Zn3CoSe2O2 (#115), lithium-on-cobalt substitution (Li_Co) | ML-DD-RSH-CAM (remark: further charges may be stable) | (+/0) thermodynamic transition level above the valence band edge: 0.39 eV